Approximate values from a learned model for known or invented materials (not calculations).

According to ML-r2SCAN+rVV10, Bi3NbMoO8Cl4 [P21/m] has an estimated least direct gap slope with log volume of 2.3 eV.
According to ML-r2SCAN, Sr2Al6NiIrWAu [R-3m] has an absorption of a small sphere in water (700 to 1350 nm) of 6.2 μm²/μm³.